# Estimates from a network trained on simulations for real and hypothetical materials (not simulated directly)

According to ML-r2SCAN+rVV10, La10Ga2Co3Ni5 [Imm2] has a log moment slope with log volume of 2.13.
According to ML-r²SCAN, LiMnS2 [P63/mmc] has a log moment slope with log volume of 0.32.
At the ML-r²SCAN level, BaZnIrO5 [C2/c] shows a log moment slope with log volume of 0.26.
At the ML-r²SCAN level, AcW4Mo2N9 [Cm] shows a log moment slope with log volume of 1.97.
At the ML-r²SCAN level, Lu2MgRuO6 [R-3] shows a log moment slope with log volume of 0.13.
At the ML-r²SCAN level, Ti5Ru4Al [P4/mmm] shows a log moment slope with log volume of 4.00.
According to ML-r²SCAN, AlMo2PaO6 [Cmcm] has a log moment slope with log volume of 0.41.
According to ML-r²SCAN, ZrCoAuIn [F-43m] has a log moment slope with log volume of 0.81.